The following values are all machine-learning estimates of the named functional's results, rather than calculations or measurements. Some random noise has been added.

Method: estimated HSE06; property: binding energy (drop in energy from two distant neutral defects to one neutral pair); structure: the nearest-neighbour configuration of a single C atom replacing La and the Pd_i defect in hexagonal La2O3; value: 1.5 eV.
With the estimated HSE06 functional, the pairing energy (isolated neutral defects minus neutral pair, positive if bound) for the Se-on-Ge substitution immediately neighbouring Au on the Ge sublattice in Ge works out to 1.28 eV.
With estimated r2SCAN, the film-substrate work of separation (including relaxation, with the impurity remaining on the surface where it is more stable) for Sn(100) bonded to ZnWO4(010) (wolframite structure) with Cl at an areal density of 9.9 nm^-2 in between (remark: not checked against measurements) is 0.1 J/m².
Estimated HSE06 | a pair of adjacent defects in In0.5Ga0.5As, with In and Ga in alternate (001) planes (the real alloy is mostly random) comprising S on the As sublattice and the Br-on-As substitution (remark: all defects neutral) | defect-pair binding energy | 0.3 eV
In the case of the first-neighbour pair formed by vanadium substituting for Sc and an interstitial Fe atom in Sc2O3 (remark: all defects neutral), the pair binding energy from estimated HSE06 is 1.3 eV.
Entry for the 1NN complex of a single Pd atom replacing Zn with Ca on the Zn sublattice in ZnS (remark: all defects neutral): estimated HSE06 pairwise binding energy = 0.43 eV.
Turning to the nearest-neighbour pair of the Mo_i defect and Cu at a site normally held by Ge in germanium, the estimated HSE06 neutral-pair binding energy amounts to 2.1 eV.
For a film of Ta(110) on Pd2Si(10-11) (Fe2P structure) with 11.7 atoms of B per square nanometre at the interface (remark: not checked against measurements), we find the estimated r2SCAN relaxed work of adhesion to be 2.4 J/m².
We report the estimated HSE06 complex binding energy (sum of the two neutral formation energies minus that of the neutral pair) for germanium with a single Ti interstitial sitting right next to one vanadium atom in place of a host Ge atom as 2.3 eV.
When the 1NN complex of Cd at a site normally held by Ga with S on the Sb sublattice in zinc-blende GaSb is treated with estimated HSE06, the binding energy (neutral pair relative to its separate neutral parts, positive if bound) is about 1.4 eV.
The short answer is that the estimated HSE06 stepwise interstitial binding energy for an extra Ru atom between lattice sites attached to a vacancy decorated with three Bi on adjacent substitutional sites in Ge (Fd-3m) (remark: all defects neutral) is 1.18 eV.
The estimated r2SCAN+rVV10 work of adhesion (energy per area to part the interface into relaxed surfaces, leaving the impurity where the energy is lower) for the Cu(111)/N-ended tungsten carbide-type TaN(10-12) interface after the addition of C at a dose of 1.2e15 cm^-2 (remark: this method has passed no lab check, and failed one on pairs that react) is 2.3 J/m2.
System: bulk 2H-MoS2 with Re substituting for Mo sitting right next to the Cu interstitial; functional: estimated HSE06; association energy (energy released on pairing, with all species neutral): 0.50 eV.
For the relaxed work of separation of a film of Sb(0001) on wurtzite-type AlN(11-20) with Mg at 0.86 monolayer coverage at the interface (remark: this method failed its lab check), estimated r2SCAN+rVV10 yields about 1.18 J/m².
For a single Sc interstitial and a single Pd interstitial in adjacent positions in the zinc-blende BAs lattice, the neutral binding energy (referenced to the two isolated neutral defects, positive if pairing is favoured) expected from estimated HSE06 is 1.5 eV.
The predicted neutral-pair binding energy for a defect pair in monolayer WSe2 with the Br-on-Se substitution next to an adsorbed B atom, using estimated HSE06, is about 1.1 eV.
If you need the defect-pair binding energy (all species neutral, positive for attraction) for the Co interstitial immediately neighbouring the Mo_i defect in θ-Al2O3, estimated HSE06 gives 2.3 eV.
Note that the estimated HSE06 pair binding energy for a single Zn atom replacing Ge and the Ru-on-Ge substitution side by side in SiGe, ordered as zinc blende (the real alloy is random) (remark: all defects neutral) is 0.5 eV.
